| Crystal | Method | Remark | Barrier height Φ_Bn [eV] |
|---|---|---|---|
| Ga(010)–monolayer MoS₂ interface | ML-r2SCAN+rVV10 with HSE06 band edges | this method failed a lab check | 0.53 |